Zr₉Mg₈ (P1) by ML-r2SCAN+U (remark: without LO-TO splitting) -> highest Γ-point phonon frequency 275 cm-1